Task: estimate the ML-r2SCAN+rVV10 result for Ca4RhWTe2 (P2/m).
Answer: rigidity modulus 23.6 GPa

Task: estimate the ML-DFT-r2SCAN result for hexagonal Cd₂MnSe₁₀Zn₇ (P-6m2, #187) (remark: without LO-TO splitting).
Answer: highest optical phonon frequency at Γ 240 cm^-1

Q: What does ML-DFT-r2SCAN give for Sr4Si2P9Pb15O44F3 (P63/m)?
A: The me* is 0.93 m0.

Task: estimate the ML-r2SCAN with HSE06 band edges result for Pt vacancy in PtO2 (P21/c) (remark: further charges may be stable).
Answer: trap level Et − Ev (+1/0) 0.57 eV

Task: estimate the ML model of a dielectric-dependent hybrid with spin–orbit coupling result for the β-(InₓGa₁₋ₓ)₂O₃ (x = 0.125)–β-(AlₓGa₁₋ₓ)₂O₃ (x = 0.625) heterointerface, pseudomorphic on β-Al₀.₇₅Ga₁.₂₅O₃(−201) (remark: this method failed a lab check).
Answer: CBO (second layer − the first layer) 1.17 eV

Q: What does ML-DFT-r2SCAN give for tetragonal Ag₂HgSe₄Si (I-42m, #121)?
A: The r2SCAN high-frequency relative permittivity is 9.0.

Q: What does ML-r2SCAN+rVV10 with HSE06 band edges give for cubic PbTiO₃(100) covered by orthorhombic BaPd(010) (remark: this method failed a lab check)?
A: The n-type SBH is 0.10 eV.

Task: estimate the ML-DFT-r2SCAN result for the hexagonal AlC₂Fe₂Ta(0001) surface (P6₃/mmc, #194).
Answer: electron work function 4.42 eV